Calculated results with some random noise added

Crystal  Space group  System  Theory  Remark  Result
wurtzite GaN  -  O_N–Si_Ga  approximate hybrid DFT (HSE06)  -  association energy (O_N⁺ + Si_Ga⁺ -> (O_N–Si_Ga)²⁺, isolated defects minus complex) -0.7 eV
cubic C  Fd-3m  Al_C–Mg_C  approximate hybrid DFT (HSE06)  -  association energy (Fermi level at the conduction band minimum, isolated defects minus complex) -1.81 eV
diamond-cubic Ge  -  In_Ge–Sb_Ge  approximate hybrid DFT (HSE06)  -  association energy (neutral pair from neutral constituents, isolated defects minus complex) 1.22 eV
rhombohedral perovskite LaAlO3  -  Si_Al–V_Al  approximate hybrid DFT (HSE06)  the host may rearrange around Si_Al–v_Al(0)  association energy (neutral pair from neutral constituents, isolated defects minus complex) 4.48 eV
zinc-blende GaP  F-43m  N_P–Si_Ga  approximate hybrid DFT (HSE06)  -  (0/+) donor level above the valence band 1.76 eV
fluorite-type CaF2  -  Li diffusing interstitially, 1+ charge state  approximate DFT (r2SCAN)  -  three-dimensional migration energy 1.91 eV
zinc-blende GaAs  -  vacancy-mediated Mg diffusion on the Ga sublattice, 4- charge state  approximate DFT (r2SCAN)  The guest and the vacancy have formal charges of one sign, so they may repel, and be kept together only by the definition; In r2SCAN a form with the empty site further from the guest, or the host further rearranged, lies up to 0.2 eV below the lowest compact form; The r2SCAN search in 216 sites also met a path whose top is at only about 1.8 eV  three-dimensional migration energy 1.74 eV
rock-salt TaC  -  vacancy-mediated N diffusion on the C sublattice  approximate DFT (r2SCAN)  -  three-dimensional migration energy 3.46 eV
orthorhombic HfO2  Pca21  La_Hf–V_O  approximate hybrid DFT (HSE06)  -  (0/+) donor level above the valence band 4.06 eV
bixbyite In2O3  Ia-3  Hf_In–W_In  approximate hybrid DFT (HSE06)  -  association energy (Hf_In⁺ + W_In³⁺ + e⁻ -> (Hf_In–W_In)³⁺, isolated defects minus complex) -0.7 eV
4H-SiC  P63mc  C on Si's site next to O on C's site  approximate hybrid DFT (HSE06)  -  association energy (C_Si⁰ + O_C⁰ -> (C_Si–O_C)⁰, isolated defects minus complex) 1.53 eV
diamond cubic Si  Fd-3m  Ga_Si–F_i  approximate hybrid DFT (HSE06)  -  association energy (neutral pair from neutral constituents, isolated defects minus complex) 2.1 eV
quartz (SiO2)  P3221  V_O–V_O  approximate hybrid DFT (HSE06)  -  (−/0) acceptor level above the valence band 7.25 eV
h-BN  -  C_N–V_N  approximate hybrid DFT (HSE06)  C_N–v_N(0) has rearranged away from the named sites  association energy (neutral pair from neutral constituents, isolated defects minus complex) 2.74 eV
theta-Al2O3  C2/m  Mg_Al–N_O  approximate hybrid DFT (HSE06)  -  association energy (Mg_Al⁻ + N_O⁰ -> (Mg_Al–N_O)⁻, isolated defects minus complex) -0.46 eV
MgO  Fm-3m  Cl migration by the vacancy mechanism, rock-salt, on O's site, paired with a vacancy of O, charge +1  approximate hybrid DFT (HSE06)  At the highest saddle the closed shell isn't the lowest electronic state  three-dimensional migration energy 4.98 eV